ScNi/cadmium selenide (0001) interface
functional: ML-r²SCAN with HSE06 band edges
remark: this method failed a lab check
Φ_Bn: -0.54 eV

diiridium phosphide/aluminum phosphide (001) interface
functional: ML-r²SCAN with HSE06 band edges
remark: this method failed a lab check
Φ_Bn: 0.69 eV

V on ZnO(0001)
functional: ML-r²SCAN with HSE06 band edges
remark: this method failed a lab check
Φ_Bn: -0.56 eV

erbium bismuthide/aluminum nitride (10-10) interface
functional: ML-r²SCAN with HSE06 band edges
remark: this method failed a lab check; 4f levels left out
Φ_Bn: 2.34 eV

platinum monogermanide/cadmium telluride (001) interface
functional: ML-r²SCAN with HSE06 band edges
remark: this method failed a lab check
Φ_Bn: 0.42 eV

titanium monotelluride/zinc oxide (0001) interface
functional: ML-r²SCAN with HSE06 band edges
remark: this method failed a lab check
Φ_Bn: -0.75 eV

thallium/α-Ga2O3(0001) interface
functional: ML-r²SCAN with HSE06 band edges
remark: this method failed a lab check
Φ_Bn: 1.49 eV

LaZn4/germanium(100) interface
functional: ML-r²SCAN with HSE06 band edges
remark: this method failed a lab check
Φ_Bn: 0.38 eV

palladium antimonide/silicon(111) interface
functional: ML-r²SCAN with HSE06 band edges
remark: this method failed a lab check
Φ_Bn: 0.62 eV

LaPd3/β-Ga2O3(001) interface
functional: ML-r²SCAN with HSE06 band edges
remark: this method failed a lab check
Φ_Bn: 0.13 eV

Co2P on AlN(0001)
functional: ML-r²SCAN with HSE06 band edges
remark: this method failed a lab check
Φ_Bn: 2.24 eV

VRh/silicon(111) interface
functional: ML-r²SCAN with HSE06 band edges
remark: this method failed a lab check
Φ_Bn: 0.54 eV